Surrogate-model predictions

Formula	Functional	Remark	Work of separation [J/m²]
NaO(0001) [P-62m] grown on TlF(001) [Pbcm]	surrogate r2SCAN+rVV10	-	0.59
LaTe(100) [Fm-3m] grown on Ca3PN(100) [Pm-3m]	surrogate r2SCAN+rVV10	this method failed a lab check: work of separation	1.36
Nb2GaC(0001) [P6_3/mmc] grown on Hf2N2S(0001) [P-3m1]	surrogate r2SCAN+rVV10	this method failed a lab check: work of separation	3.52
TiAlN2(001) [P4/mmm] [rock salt (100)] grown on PaAs(100) [Fm-3m]	surrogate r2SCAN+rVV10	-	1.9
ScAl3(111) [Pm-3m] grown on MgV2O6(001) [C2/m]	surrogate r2SCAN+rVV10	this method failed a lab check: work of separation	1.36
LaScO3(111) [Pnma] grown on RbLuSe2(10-14) [R-3m]	surrogate r2SCAN+rVV10	-	0.81
Fm-3m Co2FeAl(100) on P-6m2 ZrTe(10-10)	surrogate r2SCAN+rVV10	-	1.83
Fd-3m Bi2Ru2O7(100) on P21/m Nb2Se3(10-1)	surrogate r2SCAN+rVV10	-	0.93
YI3(0001) [R-3] grown on GaP(100) [F-43m]	surrogate r2SCAN+rVV10	-	0.27
ThN(100) [Fm-3m] grown on NbAs2(10-1) [C2/m]	surrogate r2SCAN+rVV10	-	2.04
CaS(100) [Fm-3m] grown on SrP(10-10) [P-62m]	surrogate r2SCAN+rVV10	-	0.81